Machine-learning estimates, not calculations

ML-estimated HSE06 hybrid DFT gives C on Al's site next to C on N's site in wurtzite AlN (space group P63mc) (remark: shallow levels aren't counted) a donor level (+1/0) above E<sub>v</sub> of 1.14 eV. ML-predicted HSE06 hybrid DFT gives the Fe<sub>Zr</sub>–La<sub>Hf</sub> center in ordered Hf<sub>0.5</sub>Zr<sub>0.5</sub>O<sub>2</sub> (space group Pc, No. 7) (atomically ordered alloy) (remark: shallow levels aren't counted) a transition level (−4/−5) above E<sub>v</sub> of 5.55 eV. surrogate HSE06 hybrid DFT gives the Hf<sub>In</sub>–V<sub>In</sub> center in bixbyite indium sesquioxide (remark: shallow levels aren't counted) a transition level (+1/−2) above E<sub>v</sub> of 1.74 eV. estimated HSE06 hybrid DFT predicts that the O<sub>Se</sub>–Ti<sub>W</sub> center in 2H-tungsten(IV) selenide (remark: shallow levels aren't counted) has an acceptor level (0/−1) above E<sub>v</sub> of 0.18 eV. ML-predicted HSE06 hybrid DFT predicts that interstitial Li next to interstitial Ni in zinc-blende InP (space group F-43m) (remark: shallow levels aren't counted) has a double donor level (+2/+1) above E<sub>v</sub> of 0.07 eV. ML-predicted HSE06 hybrid DFT gives the Be<sub>Si</sub>–V<sub>Si</sub> center in alpha-quartz silicon dioxide (remark: shallow levels aren't counted) a transition level (−4/−6) above E<sub>v</sub> of 6.27 eV. surrogate HSE06 hybrid DFT predicts that the P<sub>Si</sub>–Be<sub>i</sub> center in β-trisilicon tetranitride (remark: shallow levels aren't counted) has a triple acceptor level (−2/−3) above E<sub>v</sub> of 5.08 eV. ML-estimated HSE06 hybrid DFT gives the Y<sub>Ga</sub>–Ga<sub>i</sub> center in β-gallia (space group C2/m, No. 12) (remark: shallow levels aren't counted) a transition level (+3/+1) above E<sub>v</sub> of 3.61 eV. ML-HSE06 hybrid DFT predicts that the Te<sub>O</sub>–W<sub>Be</sub> center in wurtzite beryllia (remark: shallow levels aren't counted) has a double acceptor level (−1/−2) above E<sub>v</sub> of 7.95 eV. ML-estimated HSE06 hybrid DFT predicts that Fe on Al's site next to La on Al's site in θ-Al2O3 (space group C2/m) (remark: shallow levels aren't counted) has an acceptor level (0/−1) above E<sub>v</sub> of 3.95 eV. ML-HSE06 hybrid DFT gives the Fe<sub>Ga</sub>–N<sub>As</sub> center in ZB gallium(III) arsenide (remark: shallow levels aren't counted) an acceptor level (0/−1) above E<sub>v</sub> of 0.37 eV. estimated HSE06 hybrid DFT predicts that the Pd<sub>Si</sub>–C<sub>i</sub> center in diamond cubic elemental silicon (remark: shallow levels aren't counted) has an acceptor level (0/−1) above E<sub>v</sub> of 0.75 eV. surrogate HSE06 hybrid DFT predicts that the As<sub>S</sub>–V<sub>Mo</sub> center in 2H-molybdenum(IV) sulfide (remark: shallow levels aren't counted) has an acceptor level (0/−1) above E<sub>v</sub> of 0.39 eV. surrogate HSE06 hybrid DFT gives a vacancy of Zn next to interstitial N in wurtzite ZnO (space group P63mc) (remark: shallow levels aren't counted) a double donor level (+2/+1) above E<sub>v</sub> of 0.55 eV. estimated HSE06 hybrid DFT predicts that the Ge<sub>Mg</sub>–C<sub>i</sub> center in rock-salt magnesia (remark: shallow levels aren't counted) has a donor level (+1/0) above E<sub>v</sub> of 3.87 eV. ML-predicted HSE06 hybrid DFT predicts that Cl on N's site next to La on B's site in BN (space group F-43m) (remark: shallow levels aren't counted) has a donor level (+1/0) above E<sub>v</sub> of 4.76 eV. estimated HSE06 hybrid DFT gives the Sr<sub>Zr</sub>–V<sub>Zr</sub> center in m-zirconium oxide (remark: shallow levels aren't counted) a transition level (−2/−4) above E<sub>v</sub> of 2.2 eV. ML-estimated HSE06 hybrid DFT predicts that the Ca<sub>Ga</sub>–Te<sub>N</sub> center in wurtzite gallium(III) nitride (space group P6<sub>3</sub>mc, No. 186) (remark: shallow levels aren't counted) has a transition level (+4/+3) above E<sub>v</sub> of 0.08 eV. estimated HSE06 hybrid DFT gives the N<sub>F</sub>–K<sub>i</sub> center in calcium difluoride (CaF<sub>2</sub>) (space group Fm-3m, No. 225) (remark: shallow levels aren't counted) a transition level (+4/+3) above E<sub>v</sub> of 1.59 eV. estimated HSE06 hybrid DFT predicts that the V<sub>Hf</sub>–O<sub>i</sub> center in monoclinic hafnium dioxide (remark: shallow levels aren't counted) has a transition level (−4/−6) above E<sub>v</sub> of 3.42 eV. ML-predicted HSE06 hybrid DFT gives the Re<sub>C</sub>–O<sub>i</sub> center in 4H-carborundum (space group P6<sub>3</sub>mc, No. 186) (remark: shallow levels aren't counted) a donor level (+1/0) above E<sub>v</sub> of 2.03 eV. ML-estimated HSE06 hybrid DFT gives Ta on Ti's site next to Zr on Ti's site in rutile TiO2 (space group P42/mnm) (remark: shallow levels aren't counted) a donor level (+1/0) above E<sub>v</sub> of 3.16 eV. estimated HSE06 hybrid DFT predicts that the Be<sub>Al</sub>–Mo<sub>Al</sub> center in cubic aluminium arsenide (remark: shallow levels aren't counted) has an acceptor level (0/−1) above E<sub>v</sub> of 1.49 eV. estimated HSE06 hybrid DFT predicts that the Bi<sub>C</sub>–P<sub>C</sub> center in diamond (carbon) (remark: shallow levels aren't counted) has a donor level (+1/0) above E<sub>v</sub> of 2.13 eV. estimated HSE06 hybrid DFT predicts that the Zn<sub>Y</sub>–K<sub>i</sub> center in C-type yttrium(III) oxide (remark: shallow levels aren't counted) has a double donor level (+2/+1) above E<sub>v</sub> of 0.56 eV. ML-estimated HSE06 hybrid DFT predicts that S on P's site next to Se on P's site in zinc-blende GaP (space group F-43m) (remark: shallow levels aren't counted) has a transition level (+2/0) above E<sub>v</sub> of 2.18 eV. ML-estimated HSE06 hybrid DFT predicts that Zr on Zn's site next to interstitial K in zinc-blende ZnSe (space group F-43m) (remark: shallow levels aren't counted) has a triple donor level (+3/+2) above E<sub>v</sub> of 1.43 eV. ML-predicted HSE06 hybrid DFT gives the Ta<sub>Ge</sub>–W<sub>Ge</sub> center in α-quartz germanium oxide (remark: shallow levels aren't counted) a double donor level (+2/+1) above E<sub>v</sub> of 2.76 eV. surrogate HSE06 hybrid DFT gives the Be<sub>Sn</sub>–Sr<sub>Sn</sub> center in rutile stannic oxide (space group P4<sub>2</sub>/mnm, No. 136) (remark: shallow levels aren't counted) a double donor level (+2/+1) above E<sub>v</sub> of 0.04 eV. ML-estimated HSE06 hybrid DFT predicts that the Ag<sub>Si</sub>–Sr<sub>Hf</sub> center in hafnium orthosilicate (HfSiO<sub>4</sub>) (space group I4<sub>1</sub>/amd, No. 141) (remark: shallow levels aren't counted) has a double acceptor level (−1/−2) above E<sub>v</sub> of 1.39 eV. ML-estimated HSE06 hybrid DFT gives the Hf<sub>Sc</sub>–W<sub>Sc</sub> center in C-type scandium(III) oxide (remark: shallow levels aren't counted) a double acceptor level (−1/−2) above E<sub>v</sub> of 5.26 eV. ML-estimated HSE06 hybrid DFT predicts that the K<sub>B</sub>–V<sub>B</sub> center in c-boron monoarsenide (remark: shallow levels aren't counted) has an acceptor level (0/−1) above E<sub>v</sub> of 0.72 eV.